Estimated by a model fitted to DFT

Q: What does ML-estimated HSE give for a complex of carbon at the oxygen position and the nitrogen interstitial in magnesium oxide (space group Fm-3m, cubic)?
A: The pairing energy (positive if bound) for C_O[2+] + N_i[1+] -> (C_O-N_i)[3+] is 3.74 eV.

Q: What does ML-predicted HSE give for a complex of hafnium at the lanthanum position and hafnium at the lanthanum position in hexagonal lanthanum oxide?
A: The pairing energy (positive if bound) for n-type limit, EF = Ec is 0.34 eV.